Estimated by a model fitted to DFT

According to surrogate r²SCAN+rVV10, Nb5Ge3(101)/Li(110) has a work of separation of 2 J/m².